Machine-learning estimates, not calculations

formula; theory; work of separation W_sep [J/m2]
film of body-centered cubic K (111) on tetragonal W2B (101); ML-r²SCAN+rVV10; 1.2